Estimates from a network trained on simulations for materials that may not exist (not simulated directly):

ML-r2SCAN+rVV10 gives rhombohedral MgTiO<sub>3</sub> (0001) deposited on cubic SrSe (100), lattice match 2 (remark: this method failed a lab check) an interface separation energy of 0.84 J m-2.
ML-r2SCAN+rVV10 gives bcc Ta (100) deposited on cubic SrTiO<sub>3</sub> (100) (remark: this method failed a lab check) an interface separation energy of 2.86 J m-2.
ML-r2SCAN+rVV10 gives bcc Na (100) deposited on α-Po (110) (remark: this method failed a lab check) an interface separation energy of 1.20 J m-2.
ML-r2SCAN+rVV10 gives hexagonal TaB<sub>2</sub> (0001) deposited on AlB2-type YSi<sub>2</sub> (10-11) (remark: this method failed a lab check) an interface separation energy of 3.82 J m-2.
ML-r2SCAN+rVV10 gives rock-salt MgO (100) deposited on orthorhombic Sr<sub>2</sub>Nb<sub>2</sub>O<sub>7</sub> (010) (remark: this method failed a lab check) an interface separation energy of 0.63 J m-2.
ML-r2SCAN+rVV10 predicts that hcp Tl (10-10) deposited on cubic CdS (110) (remark: this method failed a lab check) has an interface separation energy of 0.57 J m-2.
ML-r2SCAN+rVV10 gives hexagonal Ru (10-10) deposited on marcasite-type NiSb<sub>2</sub> (101) (remark: this method failed a lab check) an interface separation energy of 3.18 J m-2.
ML-r2SCAN+rVV10 predicts that P-1 Ca2V2O7(001) on Pnma PbBi2S4(001) (remark: this method failed a lab check) has an interface separation energy of 0.53 J m-2.
ML-r2SCAN+rVV10 predicts that pyroxene-type BiGaO<sub>3</sub> (001) deposited on rhombohedral Zr<sub>3</sub>O (0001) (remark: this method failed a lab check) has an interface separation energy of 3.43 J m-2.
ML-r2SCAN+rVV10 gives tetragonal Mo<sub>3</sub>B<sub>2</sub> (100) deposited on orthorhombic BaPbO<sub>3</sub> (100) (remark: this method failed a lab check) an interface separation energy of 4.52 J m-2.
ML-r2SCAN+rVV10 gives Fm-3m ZrO2(111) on Fm-3m MnS(100) (remark: this method failed a lab check) an interface separation energy of 1.08 J m-2.
ML-r2SCAN+rVV10 gives P6422 TaSi2(10-10) on R-3 ZnTiO3(10-14) (remark: this method failed a lab check) an interface separation energy of 1.93 J m-2.
ML-r2SCAN+rVV10 predicts that cubic KMgF<sub>3</sub> (100) deposited on orthorhombic VB (001), lattice match 2 (remark: this method failed a lab check) has an interface separation energy of 1.22 J m-2.
ML-r2SCAN+rVV10 gives orthorhombic NiSi (111) deposited on orthorhombic ScAlN<sub>2</sub> (100) [wurtzite (11-20)] (remark: this method failed a lab check) an interface separation energy of 2.56 J m-2.
ML-r2SCAN+rVV10 gives I4/mcm SrS2(100) on Pnma Cd2GeAs4(001) (remark: this method failed a lab check) an interface separation energy of 0.68 J m-2.
ML-r2SCAN+rVV10 gives I4/mmm In(101) on Fm-3m HfN(100) (remark: this method failed a lab check) an interface separation energy of 1.50 J m-2.
ML-r2SCAN+rVV10 gives cubic SrTiO<sub>3</sub> (100) deposited on tetragonal AgTcO<sub>4</sub> (001) (remark: this method failed a lab check) an interface separation energy of 1.07 J m-2.
ML-r2SCAN+rVV10 gives fcc Ni (110) deposited on cubic PdCu<sub>3</sub> (111), lattice match 2 (remark: this method failed a lab check) an interface separation energy of 3.75 J m-2.
ML-r2SCAN+rVV10 gives P63/mmc Hf(0001) on Fm-3m PbTe(100) (remark: this method failed a lab check) an interface separation energy of 2.21 J m-2.
ML-r2SCAN+rVV10 predicts that cubic LaPd<sub>3</sub> (100) deposited on cubic BaS (100) (remark: this method failed a lab check) has an interface separation energy of 1.34 J m-2.
ML-r2SCAN+rVV10 gives bcc Na (110) deposited on Ruddlesden-Popper Ca<sub>3</sub>Ti<sub>2</sub>O<sub>7</sub> (100) (remark: this method failed a lab check) an interface separation energy of 0.61 J m-2.
ML-r2SCAN+rVV10 gives L12 ScRh<sub>3</sub> (110) deposited on fcc Cu (111), lattice match 4 (remark: this method failed a lab check) an interface separation energy of 3.62 J m-2.
ML-r2SCAN+rVV10 predicts that cubic Si (110) deposited on fergusonite GdNbO<sub>4</sub> (010) (remark: this method failed a lab check) has an interface separation energy of 1.09 J m-2.
ML-r2SCAN+rVV10 predicts that cubic ScS (100) deposited on cubic RbMnF<sub>3</sub> (111) (remark: this method failed a lab check) has an interface separation energy of 1.00 J m-2.
ML-r2SCAN+rVV10 gives fcc Co (110) deposited on cubic C (110) (remark: this method failed a lab check) an interface separation energy of 4.73 J m-2.
ML-r2SCAN+rVV10 gives Fm-3m SrS(100) on Fm-3m MnS(100) (remark: this method failed a lab check) an interface separation energy of 0.76 J m-2.
ML-r2SCAN+rVV10 gives I4/mmm MoSi2(001) on P2/c GdTaO4(010) (remark: this method failed a lab check) an interface separation energy of 1.01 J m-2.
ML-r2SCAN+rVV10 predicts that Fm-3m ScS(100) on P4/nmm BiOBr(001) (remark: this method failed a lab check) has an interface separation energy of 0.45 J m-2.
ML-r2SCAN+rVV10 predicts that rhombohedral Te<sub>4</sub>O<sub>9</sub> (0001) deposited on hexagonal WSe<sub>2</sub> (0001) (remark: this method failed a lab check) has an interface separation energy of 0.29 J m-2.
ML-r2SCAN+rVV10 gives D03 Fe<sub>3</sub>Si (110) deposited on hexagonal CuScO<sub>2</sub> (11-22) (remark: this method failed a lab check) an interface separation energy of 1.84 J m-2.
ML-r2SCAN+rVV10 gives hexagonal Hf (10-11) deposited on cubic MgAl<sub>2</sub>O<sub>4</sub> (110) (remark: this method failed a lab check) an interface separation energy of 2.29 J m-2.
ML-r2SCAN+rVV10 predicts that cubic V<sub>3</sub>Sn (110) deposited on orthorhombic Ru<sub>5</sub>Si<sub>3</sub> (100) (remark: this method failed a lab check) has an interface separation energy of 6.12 J m-2.